# Neural-network predictions for possibly hypothetical materials (not first-principles results)

## glassy WMgAlO$_x$N$_y$ (W:Mg:Al = 85:8:7, O:N = 60:40)
ML-r²SCAN+rVV10 results
remark: a learned potential made the glass
mass density (ρ): 7.25 g/cc

## amorphous Zn60In22W18 oxide
ML-r²SCAN+rVV10 results
remark: a learned potential made the glass
mass density (ρ): 6.36 g/cc

## amorphous Ga13Se48S39
ML-r²SCAN+rVV10 results
remark: a learned potential made the glass
mass density (ρ): 3.53 g/cc

## non-crystalline Co$_{0.6}$Fe$_{0.11}$Zr$_{0.09}$B$_{0.2}$
ML-DFT (r2SCAN) results
remark: a learned potential made the glass
mass density (ρ): 7.96 g/cc

## non-crystalline Ta$_{0.63}$Ir$_{0.09}$Si$_{0.28}$
ML-DFT (r2SCAN) results
remark: a learned potential made the glass
mass density (ρ): 13.98 g/cc

## glassy Ge$_{0.46}$Sb$_{0.16}$Te$_{0.38}$
ML-r²SCAN+rVV10 results
remark: a learned potential made the glass
mass density (ρ): 5.60 g/cc

## glassy Si$_{0.67}$K$_{0.26}$Li$_{0.07}$O$_{1.505}$
ML-r²SCAN+rVV10 results
remark: a learned potential made the glass
mass density (ρ): 2.24 g/cc

## glassy HfAlSrZrO$_x$N$_y$ (Hf:Al:Sr:Zr = 32:30:26:12, O:N = 58:42)
ML-r²SCAN+rVV10 results
remark: a learned potential made the glass
mass density (ρ): 5.96 g/cc

## non-crystalline Nb$_{0.69}$Ni$_{0.2}$Fe$_{0.11}$
ML-DFT (r2SCAN) results
remark: a learned potential made the glass
mass density (ρ): 8.45 g/cc

## glassy Ge$_{0.13}$As$_{0.07}$Te$_{0.8}$
ML-r²SCAN+rVV10 results
remark: a learned potential made the glass
mass density (ρ): 5.49 g/cc

## non-crystalline Ta$_{0.69}$Fe$_{0.31}$
ML-DFT (r2SCAN) results
remark: a learned potential made the glass
mass density (ρ): 14.85 g/cc

## non-crystalline Y$_{0.38}$Ca$_{0.32}$Ni$_{0.23}$Ta$_{0.07}$
ML-DFT (r2SCAN) results
remark: a learned potential made the glass
mass density (ρ): 4.08 g/cc

## glassy Si$_{0.73}$Lu$_{0.18}$Hf$_{0.09}$O$_{1.91}$
ML-r²SCAN+rVV10 results
remark: a learned potential made the glass
mass density (ρ): 3.95 g/cc

## amorphous Co75B22Cr3
ML-DFT (r2SCAN) results
remark: a learned potential made the glass
mass density (ρ): 8.26 g/cc

## amorphous Co55Ti22Ta19Sc4 oxide
ML-r²SCAN+rVV10 results
remark: a learned potential made the glass
mass density (ρ): 5.83 g/cc

## amorphous Si69Ti23Pt8 oxynitride with 53% N
ML-r²SCAN+rVV10 results
remark: a learned potential made the glass
mass density (ρ): 3.52 g/cc

## amorphous Si58Zn25Hf17 oxide
ML-r²SCAN+rVV10 results
remark: a learned potential made the glass
mass density (ρ): 4.10 g/cc

## a-Y0.57Si0.36La0.07O0.84N0.56
ML-r²SCAN+rVV10 results
remark: a learned potential made the glass
mass density (ρ): 4.60 g/cc

## glassy Ge$_{0.58}$Ta$_{0.42}$O$_{2.21}$
ML-r²SCAN+rVV10 results
remark: a learned potential made the glass
mass density (ρ): 5.46 g/cc

## non-crystalline Ni$_{0.51}$Fe$_{0.19}$Al$_{0.15}$P$_{0.15}$
ML-DFT (r2SCAN) results
remark: a learned potential made the glass
mass density (ρ): 7.09 g/cc

## amorphous B46Al37Zr17 oxide
ML-r²SCAN+rVV10 results
remark: a learned potential made the glass
mass density (ρ): 3.12 g/cc

## glassy Ga$_{0.08}$Sb$_{0.12}$Se$_{0.8}$
ML-r²SCAN+rVV10 results
remark: a learned potential made the glass
mass density (ρ): 4.64 g/cc

## amorphous Cu35Zr16P29Fe20
ML-DFT (r2SCAN) results
remark: a learned potential made the glass
mass density (ρ): 6.81 g/cc

## amorphous Ba46Si37Ti13Pt4 oxide
ML-r²SCAN+rVV10 results
remark: a learned potential made the glass
mass density (ρ): 4.41 g/cc

## glassy HfLaO$_x$N$_y$ (Hf:La = 74:26, O:N = 50:50)
ML-r²SCAN+rVV10 results
remark: a learned potential made the glass
mass density (ρ): 8.85 g/cc

## glassy Ta$_{0.54}$B$_{0.36}$Ca$_{0.1}$O$_{1.99}$
ML-r²SCAN+rVV10 results
remark: a learned potential made the glass
mass density (ρ): 5.70 g/cc

## glassy Zr$_{0.54}$Y$_{0.28}$Ta$_{0.14}$Al$_{0.04}$O$_{1.91}$
ML-r²SCAN+rVV10 results
remark: a learned potential made the glass
mass density (ρ): 5.83 g/cc

## amorphous Si50K27B11P12 oxide
ML-r²SCAN+rVV10 results
remark: a learned potential made the glass
mass density (ρ): 2.23 g/cc

## amorphous Ga51As42W7 oxide
ML-r²SCAN+rVV10 results
remark: a learned potential made the glass
mass density (ρ): 4.62 g/cc

## glassy Hf$_{0.46}$Al$_{0.3}$Ta$_{0.24}$O$_{1.97}$
ML-r²SCAN+rVV10 results
remark: a learned potential made the glass
mass density (ρ): 7.63 g/cc

## non-crystalline Co$_{0.74}$Hf$_{0.07}$B$_{0.19}$
ML-DFT (r2SCAN) results
remark: a learned potential made the glass
mass density (ρ): 9.26 g/cc

## amorphous Ge52Te48 oxynitride with 19% N
ML-r²SCAN+rVV10 results
remark: a learned potential made the glass
mass density (ρ): 4.90 g/cc